Values estimated by a neural network (not simulated directly):

Task: estimate the ML-r2SCAN meta-GGA result for Ni2Pd3Ga in C2/m.
Answer: ρλ product along the best axis 10.3 ×10⁻¹⁶ Ω m²